Estimates, from a fitted model

# ML-estimated band gap [eV]
SnZr0.7Hf0.3Se3, 0.91
Sb0.72Bi0.28SI [Pnma], 1.69
Si2Ru, 0.83
Zn3WO6, 3.44
HfN0.95P0.05Cl0.7, 2.96
Si0.15Te0.85O2, 4.00
K2PtI5.7Br0.3, 1.33
Cu1.968V0.082Mn0.98Sn0.99Se4, 1.25
Sb0.66Bi0.34SI, 1.70
GaAgSnSe4, 1.57
KLaCuO3, 1.52
Mg0.85Ca0.15As4S6Cl10, 2.77
Cu4PAsO9, 2.65
Zn0.16Co0.84O, 2.85
B0.05Al0.95As, 2.09
Sn0.85Ge0.15Se, 0.86
Cs2KGaI6, 2.31
Cs2NaSbS4 [P21/c], 2.74
YBS3 [Pna21], 2.91
SbSCl, 2.27
Gd0.2Y0.8CrO3, 3.12
CaSm6Cd3Te13, 1.18
Sr2ZnCrO6, 1.72
CrOsSe, 0.76
As2Pd3S8, 1.85
Pr0.2Nd1.8O3, 4.78
CsIO2H2, 3.67
KTa3(SeO6)2, 3.98
Cs2HgGe3S8, 2.92
Cu0.97Ag1.03ZnSnS4, 1.57
CaO11P2Ta2, 4.23
K0.1Cs0.9LaGeS4, 3.51